Key facts about ErFeS3
• ML-estimated static dielectric constant: 23.7
Key facts about Co0.94Ga0.06
• ML-estimated polycrystalline shear modulus: 60 gigapascals